Estimated by a model fitted to DFT

Compound  Space group  Case  Method  Result
α-Al2O3  -  nearest-neighbor pair of an extra, interstitial O atom and B substituting for Al  estimated HSE06  defect-pair binding energy for B_Al(0) + O_i(-2) → B_Al–O_i(-2) 1.02 eV
β-Ga2O3  -  one Co atom in an interstitial position adjacent to C substituting for O  ML-predicted HSE06  charge-conserving binding energy for C_O(+4) + Co_i(+2) → C_O–Co_i(+6) -2.16 eV
diamond  -  Ag on C's site next to Sn on C's site  ML-predicted HSE06  fixed-charge binding energy for Ag_C(+1) + Sn_C(0) → Ag_C–Sn_C(+1) 3.51 eV
Si2N2O  Cmc21  V_Si-Mn_i pair  ML-HSE06  complex binding energy, v_Si(-3) + Mn_i(0) → v_Si–Mn_i(-3) 4.25 eV